Calculated results with some random noise added

1. Sc2O3 [Ia-3], +4 state of the interstitial C atom, bixbyite: approximate HSE06 migration barrier (in all three dimensions) 1.99 eV
2. monoclinic HfO2, Lu_Hf-S_O pair: approximate HSE06 (remark: a level of Lu_Hf–S_O may be missing) +3/+1 level relative to the VBM 1.31 eV
3. rock-salt MgO, Sc occupying one Mg site in the first coordination shell of Ga at a site normally held by Mg: approximate HSE06 binding energy of the 0 complex 0.06 eV
4. HfZrO4 [Pc], La replacing a Zr atom next to Ti replacing a Hf atom, an ordered alloy: approximate HSE06 ε(-1/-2) − E_V 4.08 eV